Estimates from a network trained on simulations (not first-principles results):

Within ML-r2SCAN meta-GGA, monoclinic La2Zn2O5 in C2/c is found to have an average electron effective mass of 0.49 m_0.